# Output of a DFT surrogate

Crystal; Symmetry; System; Theory; Remark; Result
ZrAl2Sb2WO12; I-4; -; ML-r²SCAN; -; hole mass 5.7 m0
Y5BiTe4; I4/mmm; -; ML-r2SCAN+rVV10; -; estimated energy gap 0.00 eV
TlAuI4; C2/c; -; ML-HSE06; -; clamped-ion dielectric permittivity ε(∞) 6.24
CuP2Se; Pbca; Br on Se's site; ML-r2SCAN+rVV10 with HSE06 band edges; further charges may be stable; acceptor level (-/0) above Ev 0.78 eV
Mn2Pb7Si6O21; P-1; -; ML-HSE06; -; clamped-ion dielectric permittivity ε(∞) 3.72
Ag2ZnY2La2; Pmmm; -; ML-r²SCAN; -; estimated energy gap 0.00 eV
Mg4YCa3; P4/mmm; -; ML-r²SCAN; -; formation enthalpy -0.08 eV atom⁻¹
a-Ga4Ge15Si14Se67 (at.%); -; -; ML-r2SCAN+D3; a learned potential made the glass; ΔEf -0.29 eV atom⁻¹
amorphous Ta54Ni27Nb19; -; -; ML-r²SCAN; "a learned potential made the glass; the modulus is about 15% above a fully relaxed glass's"; Young modulus 134 GPa
selenium; Im-3m; dilute limit of Ba doping; ML-r²SCAN; -; enthalpy of solution from the pure element -2.90 eV
Rh2Si contact to AlGaN2(000-1); -; -; ML-r²SCAN; -; energy per unit interface area 2.15 J m⁻²
KBrF; I4/mmm; -; ML-DD-RSH-CAM with spin-orbit coupling; -; estimated energy gap 5.93 eV
MgCa2Fr3Cl9; P3; -; ML-r2SCAN+rVV10; -; estimated energy gap 5.71 eV
YBW2O9; Pm; -; ML-r²SCAN; -; hole mass 5.4 m0
LiTl3Pa2Te6; C2/m; -; ML-r2SCAN+rVV10; -; effective mass of electrons 10.2 m0
ZnIn2SnSb4; P4/n; -; ML-r2SCAN+rVV10; -; formation enthalpy -0.05 eV atom⁻¹
Lu2O2CN2; P-3m1; -; ML-r²SCAN; -; clamped-ion dielectric permittivity ε(∞) 3.87
Sc13K3H4N2O17; P-1; -; ML-r2SCAN+rVV10; -; effective mass of electrons 5.3 m0
MgCs4P2; R-3m; -; ML-r2SCAN+rVV10; -; effective mass of electrons 0.30 m0
amorphous Y33Si30Sr29Al8 oxide; -; -; ML-HSE06; a learned potential made the glass; estimated electronic gap counting tail states 5.23 eV
CuGaSe2(110) grown on trigonal SiO2(10-11), fit 2; -; -; ML-r2SCAN+rVV10 with HSE06 band edges; -; ΔEv (film relative to the substrate) 3.54 eV
junction between β-(AlxGa1−x)2O3 (x = 0.375) and β-(AlxGa1−x)2O3 (x = 0.75) grown on β-Al0.75Ga1.25O3(010); -; -; an ML model of a dielectric-dependent hybrid with spin–orbit coupling; this method failed a lab check; ΔEv (first layer relative to the second layer) 0.15 eV
InTlNa2Se4; I-4; temperature: 300; ML-r2SCAN+rVV10; -; r2SCAN-BTE orientationally averaged lattice thermal conductivity at room temperature in the isotopically pure limit 0.75 W/mK
BiPbNaSe3; Imm2; -; ML-r2SCAN+rVV10; -; formation enthalpy -0.77 eV atom⁻¹
KRhPtBi2; P-6m2; -; ML-r²SCAN; -; plasma energy 4.21 eV
In3Ag2AuSe6; Pbcm; -; ML-r²SCAN; -; average linear thermal expansion coefficient at room temperature 12.5 ×10⁻⁶ K⁻¹
scandium(III) sulfide; Fddd; H_i center; ML-HSE06; further charges may be stable; donor level (0/+) above Ev 1.97 eV
LaTe(100)/GaAsO4(0001); -; -; ML-r2SCAN+rVV10; this method failed a lab check; work of separation (WoS) 2.13 J m⁻²
Ag3AsS4(010)/RbLaSe2(0001), fit 2; -; -; ML-r2SCAN+rVV10; this method failed a lab check; work of separation (WoS) 0.24 J m⁻²
Rh(110)/InTaO4(110) contact; -; -; ML-r2SCAN+rVV10 with HSE06 band edges; this method failed a lab check; φBn 2.09 eV
Ti3UCs2Br5O6; P2_1; -; ML-HSE06; -; estimated energy gap 1.95 eV
Sr2SiS4; Pnma; strontium–silicon anti-site defect pair, charge: 0; ML-r²SCAN; -; energy cost of swapping two nearby atoms 4.19 eV